Estimated by a model fitted to DFT

SiC, -1 state of vacancy-mediated Cl_C (V_C partner), 3C / estimated r2SCAN / kinetic barrier to long-range diffusion 4.03 eV